Estimates, from a fitted model

Columns: ML-estimated fundamental gap [electron volts]; ML-estimated bulk modulus [GPa]; ML-estimated linear thermal expansion coefficient [10⁻⁶/K]; ML-estimated melting point [K]; ML-estimated formation enthalpy [eV/atom]
CsMg4Al5Te12 2.57 23.3 14 1162 -0.85
CuHg2InSe4 (F-43m) 0.43 53 5.7 1053 -0.36
Zn0.84Cd0.16Te 2.12 48.3 8 1393 -0.58
Cu2CdGeTeO3 1.31 79 9 1141 -0.98
Mn2GeO2 1.88 85 12 1321 -1.53
SrPYbO4 (P2_1/c) 2.93 95 10 1792 -3.31
NaZrAsS5 2.15 27.1 18 1005 -1.04
ordered Ba0.75Sr0.25Te 3.16 33.7 15 1880 -2.00
Rb3Bi3SbP9O30 3.96 46.8 13 1167 -2.24
In8Te13.95S1.05 0.97 23.8 15 903 -0.36
In2Sb3S7I 1.79 28.7 18 919 -0.45
Li2H1.6Na0.4SeO5 5.41 33.1 24 725 -1.55
Tl2Sn3(SbSe5)2 1.09 24.9 15 793 -0.37
Cs5Ge8 1.02 18.5 26 870 -0.27
Li2NiSn3O8 (Fd-3m) 3.34 142 11 1846 -1.95
P0.94As0.06 0.47 25.1 10 798 -0.03
Cu(CN)2 3.88 26.7 14 552 0.38
LaGeAsO 0.83 68 13 1458 -1.84
Zn0.89Ho0.11O 3.31 137 5.3 1940 -2.03
In2BP2.9Nb0.1O12 5.08 61 9 1422 -2.42
BaCuDySe3 1.96 49.9 14 1548 -1.79
TlZn2GaTe4 1.40 29.5 12 1039 -0.47
Mg0.97Ga1.83In0.15O4 5.02 177 7.1 2086 -2.52
Yb4Pb3O9 3.44 90 10 1905 -2.76